These calculated values have been blurred a little, so none is exact.

Approximate HSE06 hybrid DFT puts the trap depth E_c − E_t (3−/2−) for the B–Hf complex (B_Si–Hf_Si) in β-silicon nitride (remark: some electrons of B_Si–Hf_Si(-2) may be the host's own; some electrons of B_Si–Hf_Si(-3) may be the host's own) at 0.0 eV.
For the interface segregation energy with respect to a bulk-like site in In0.5Ga0.5As of cadmium substituted for gallium or indium at the interface between In0.5Ga0.5As and the InP(001) substrate (1.43×10¹⁴ atoms/cm²), approximate HSE06 hybrid DFT yields about 0.0 eV.
Note that the approximate r2SCAN meta-GGA barrier to migration in the [0 0 1] direction for He interstitial migration in tin dioxide (#136, rutile, charge state 0) is 0.28 eV.
According to approximate HSE06 hybrid DFT, the trap depth E_c − E_t (0/+) for the Ga–K complex (Ga_Si–K_i) in quartz (silica) (#154) equals 7.16 eV.
At the approximate r²SCAN+rVV10 with HSE06 band edges level, the CBM of CdS relative to Ag2O for a hexagonal CdS (11-20)/cubic Ag2O (110) heterostructure is about 0.74 eV.
